{"compound": "WSe₂(0001) [P6₃/mmc]/AgCuS(010) [Cmcm] interface", "method": "ML-r²SCAN+rVV10 with HSE06 band edges", "valence-band offset (WSe₂ minus AgCuS) [eV]": 0.57}
{"compound": "AlMg gate electrode on amorphous HfO₂", "method": "ML-r2SCAN", "remark": "a learned potential made the glass", "ideal work of separation with unrelaxed surfaces [J m⁻²]": 1.97}
{"compound": "Hf1 P2 S7", "space_group": "C2", "method": "ML-HSE06+D3", "predicted band gap [eV]": 2.68}
{"compound": "Ag3 O3 Sb1 (100)", "space_group": "Cmc2₁", "method": "ML-r2SCAN", "specific surface energy [J m⁻²]": 0.43}